RbBa2LaF8 [Aea2, no. 41] by ML-r2SCAN → effective hole mass 11 m0
amorphous Nb82Si18 oxynitride with 49% N by ML-r2SCAN+rVV10 (remark: a learned potential made the glass) → ρ 4.7 g/cm^3
Bi9Pd20S3 [P321, no. 150], (30-32) facet by ML-r2SCAN → surface energy per unit area 0.7 J/m^2
monolayer MoSe2 on Hf(0001) by ML-r2SCAN+rVV10 → unrelaxed work of adhesion 2.1 J/m^2
MgHfN2 [Pmc21, no. 26], (010) facet by ML-RPBE → RPBE adsorption energy of H -0.1 eV
Pa4MnFe6Pd [Imm2, no. 44] by ML-r2SCAN → estimated VBM–CBM gap 0.0 eV
R32 Ni3Se2(10-11) on P63mc ZnO(11-20) by ML-r2SCAN+rVV10 with HSE06 band edges (remark: this method failed a lab check) → n-SBH 0.3 eV
Pt3Cr/amorphous Al2O3 by ML-r2SCAN (remark: a learned potential made the glass; this method failed a lab check) → EWF 5.1 eV